Estimated by a model fitted to DFT

crystal & theory & remark & ideal work of separation [J/m^2] \\
\hline
NiSb(0001) deposited on InN(0001)A & estimated r2SCAN+rVV10 & this method failed a lab check: work of separation & 2.37 \\